{"compound": "Na14Mg2O9", "space_group": "P-3", "method": "ML-HSE06", "predicted band gap [eV]": 3.37}
{"compound": "Nd2MgSnO6", "space_group": "P21/c", "method": "ML-HSE06", "remark": "4f levels left out", "predicted band gap [eV]": 5.81}
{"compound": "Hf6Ga9Bi2Sb8", "space_group": "P6/mmm", "system": "(0001) surface", "method": "ML-r2SCAN+rVV10", "work function [eV]": 4.39}
{"compound": "KTl(HF2)2", "space_group": "I422", "system": "(110) surface", "method": "ML-r2SCAN", "ionization potential [eV]": 6.78}